Properties predicted by machine learning for known or invented materials (not calculations)

Q: What does ML-DD-RSH-CAM give for Cl on O's site in SrCoRuO5 (P21/c) (remark: further charges may be stable)?
A: The ε(1+/0) − E_v is 1.68 eV.

Q: What does ML-r2SCAN with HSE06 band edges give for a Li-site vacancy in LiGaGe2N4 (I-42m) (remark: further charges may be stable)?
A: The ε(1+/0) − E_v is 0.36 eV.